{"formula": "La2PtGe3", "sg": "Pmm2", "xc": "ML-DFT (r2SCAN)", "hydrostatic bulk modulus [GPa]": 87}
{"formula": "Tl2Mo2O7", "sg": "Fd-3m", "xc": "ML-r2SCAN+U", "hydrostatic bulk modulus [GPa]": 142}
{"formula": "HfPtRh", "sg": "P4/nmm", "xc": "ML-DFT (r2SCAN)", "hydrostatic bulk modulus [GPa]": 220}
{"formula": "CaLaPtCu", "sg": "Amm2", "xc": "ML-DFT (r2SCAN)", "hydrostatic bulk modulus [GPa]": 61}